Surrogate-model predictions

ML-DFT-HSE06 run on 2H-AlN, complex of a zirconium-for-aluminum substitution and a tungsten-for-aluminum substitution (remark: shallow levels aren't counted) finished: (-1/0) charge transition level above the VBM = 4.65 eV
surrogate DFT-HSE06 run on CaF2 [Fm-3m, no. 225], complex of a sulfur-for-fluorine substitution and an aluminum-for-calcium substitution (remark: shallow levels aren't counted) finished: (+2/+4) charge transition level above the VBM = 2.15 eV
ML-DFT-HSE06 run on C-type Y2O3, complex of a titanium-for-yttrium substitution and an antimony-for-yttrium substitution finished: association energy (n-type limit, EF = Ec, > 0 is attractive) = 0.21 eV
estimated DFT-HSE06 run on bixbyite In2O3, complex of an indium-site vacancy and a tantalum-for-indium substitution finished: association energy (Ta_In•• + V_In′′′ ⇌ (Ta_In-V_In)′, > 0 is attractive) = 2.79 eV
ML-estimated DFT-HSE06 run on h-BN [P6_3/mmc, no. 194], complex of interstitial chromium and a barium-for-boron substitution (remark: shallow levels aren't counted) finished: (+1/+2) charge transition level above the VBM = 0.29 eV
ML-DFT-HSE06 run on wurtzite ZnO, complex of an indium-for-zinc substitution and a chlorine-for-oxygen substitution finished: association energy (EF = Ev + Eg/2, > 0 is attractive) = -0.79 eV
ML-predicted DFT-HSE06 run on 3C-SiC [F-43m], N on C's site next to interstitial K finished: association energy (N_C• + K_i• ⇌ (N_C-K_i)••, > 0 is attractive) = -0.51 eV
surrogate DFT-HSE06 run on InGaZnO4 [P2/m, no. 10], complex of a calcium-for-gallium substitution and an arsenic-for-indium substitution, ordered alloy phase finished: association energy (As_In•• + Ca_Ga′ ⇌ (As_In-Ca_Ga)•, > 0 is attractive) = 0.89 eV
ML-DFT-HSE06 run on zinc-blende BAs, complex of interstitial vanadium and an arsenic-site vacancy finished: association energy (V_As′ + vanadium_i× ⇌ (V_As-vanadium_i)′, > 0 is attractive) = 2.73 eV
surrogate DFT-HSE06 run on cubic AlAs, complex of a titanium-for-aluminum substitution and a scandium-for-aluminum substitution finished: association energy (Sc_Al× + Ti_Al′ ⇌ (Sc_Al-Ti_Al)′, > 0 is attractive) = 0.07 eV
surrogate DFT-r2SCAN run on ZnSe [F-43m, no. 216], ruthenium hopping between interstitial positions, zinc-blende, q = 0 finished: migration barrier = 0.93 eV
ML-predicted DFT-HSE06 run on zinc-blende CdTe [F-43m, no. 216], complex of interstitial vanadium and a sodium-for-cadmium substitution finished: association energy (Na_Cd′ + vanadium_i•• ⇌ (Na_Cd-vanadium_i)•, > 0 is attractive) = 0.81 eV
ML-estimated DFT-HSE06 run on α-Ge, complex of interstitial potassium and a substitutional fluorine impurity (remark: shallow levels aren't counted) finished: (0/+1) charge transition level above the VBM = 0.27 eV
ML-estimated DFT-HSE06 run on cubic Sc2O3, complex of interstitial sodium and interstitial iron finished: association energy (Fe_i•• + Na_i• ⇌ (Fe_i-Na_i)•••, > 0 is attractive) = -0.32 eV
surrogate DFT-HSE06 run on wurtzite GaN [P6_3mc, no. 186], complex of interstitial copper and interstitial copper finished: association energy (Cu_i• + Cu_i•• ⇌ (Cu_i-Cu_i)•••, > 0 is attractive) = -0.6 eV
ML-predicted DFT-HSE06 run on hexagonal La2O3 [P-3m1], B on La's site next to Sb on La's site finished: association energy (B_La•• + Sb_La•• ⇌ (B_La-Sb_La)••••, > 0 is attractive) = 0.41 eV